In5Te (Cm) / ML-r2SCAN / largest intraband plasma frequency: 5.71 eV
Ba6AsN (C2/m) / ML-r2SCAN+rVV10 / largest intraband plasma frequency: 1.50 eV
MgCoNi (Cmcm) / ML-r2SCAN / largest intraband plasma frequency: 5.21 eV
VNbC2 (R-3m) / ML-r2SCAN / largest intraband plasma frequency: 5.66 eV
Hf2Ti3Mn3Pd3Pt3 (I4) / ML-r2SCAN / largest intraband plasma frequency: 3.07 eV
Y2BBi (P63/mmc) / ML-r2SCAN / largest intraband plasma frequency: 4.38 eV
Mg2TiPd4Ca (P4/mmm) / ML-r2SCAN / largest intraband plasma frequency: 4.84 eV
ZrTiPd (P4/nmm) / ML-r2SCAN / largest intraband plasma frequency: 4.35 eV
Ba2Al3VNi4Pt10 (P-3m1) / ML-r2SCAN / largest intraband plasma frequency: 3.42 eV
Ti4Co7Ni2Ir4Ru (P-62m) / ML-r2SCAN / largest intraband plasma frequency: 3.08 eV
Ca6Cu2Al (Immm) / ML-r2SCAN / largest intraband plasma frequency: 2.51 eV
Mg2TiFe4Ag (Cm) / ML-r2SCAN / largest intraband plasma frequency: 3.60 eV
Ca3Mg2Sb4 (C2/m) / ML-r2SCAN+rVV10 / largest intraband plasma frequency: 1.88 eV
ScPt5 (C2/m) / ML-r2SCAN / largest intraband plasma frequency: 4.90 eV
Rh4CuCd5 (P4/m) / ML-r2SCAN / largest intraband plasma frequency: 4.74 eV
BaFeN3 (Cmcm) / ML-r2SCAN / largest intraband plasma frequency: 1.99 eV